We used a machine-learned model to estimate what the named method would give for every value below; these are not calculations or measurements. Some random noise has been added.

For a system consisting of an interstitial F atom sitting between the Sr5Ge3 film and the SiGe(001) surface (remark: an idealized interface), the ML-r2SCAN dopant segregation energy (best interface site relative to the semiconductor interior, negative if the interface is preferred) is -3.3 eV.
For a single Bi atom replacing Ge where Ni2Ge meets Ge(110) (remark: an idealized interface), ML-r2SCAN gives the dopant segregation energy (best interface site relative to the semiconductor interior, negative if the interface is preferred) as -1.3 eV.
As for an interstitial Zr atom at the Si(001) face beneath a layer of La5Si3 (remark: an idealized interface), the dopant segregation energy (best interface site relative to the semiconductor interior, negative if the interface is preferred) with ML-r2SCAN comes out at -1.76 eV.
In this work, the segregation energy for amorphous Lu2O3 on Ge(001) with an extra Li atom between lattice sites at the interface (remark: an idealized interface; a learned potential made the glass) at the ML-r2SCAN level is -1.89 eV.
